These calculated values have been blurred a little, so none is exact

approximate HSE06 run on monoclinic ZrO2, complex of a single O interstitial and the Ta-on-Zr substitution at nearest-neighbour separation (remark: Ta_Zr–O_i(+1) is lower with its parts further apart) finished: thermodynamic +1/-1 level above the valence band = 2.6 eV